Approximate values from a learned model for real and hypothetical materials

compound & space group & theory & worst-axis ρ$_{0λ}$ [×10⁻¹⁶ Ω m²] \\
\hline
IrPd6Al & P4/mmm & ML-r2SCAN & 14.0 \\
LiS$_2$ & P-3m1, No. 164 & ML-r2SCAN+rVV10 & 83 \\
ZnRu$_3$Y$_4$ & P2/m, No. 10 & ML-r2SCAN & 20.5 \\
In$_3$Cu$_{10}$Sb$_3$ & P-62m, No. 189 & ML-r2SCAN & 21.4 \\
GaPt$_5$P & P4/mmm, No. 123 & ML-r2SCAN & 39.9 \\
TeFeAu$_4$ & Cmmm, No. 65 & ML-r2SCAN & 31.0 \\
RhPdGa & Pnma & ML-r2SCAN & 21.0 \\
Mg15Cr12Pd9Rh & R-3m & ML-r2SCAN & 43.9 \\
Mg$_3$Ag$_2$IrLa$_3$ & P-62m, No. 189 & ML-r2SCAN & 23.0 \\
MgRh$_2$Ba$_4$ & P-1, No. 2 & ML-r2SCAN & 58 \\
TeMoPPt3 & Pmm2 & ML-r2SCAN & 54 \\
AuMg$_3$Sc$_4$ & P4/mmm, No. 123 & ML-r2SCAN & 21.7 \\
Cu$_3$AlCa$_2$Ge$_4$ & P-4m2, No. 115 & ML-r2SCAN & 79 \\
La6Zn2Pd & Immm & ML-r2SCAN & 37.0 \\
Au$_4$W$_4$Ta$_4$Hf$_9$ & Amm2, No. 38 & ML-r2SCAN & 33.6 \\
Co$_3$FeGa$_4$MgY$_2$Sr & P4/mmm, No. 123 & ML-r2SCAN & 74 \\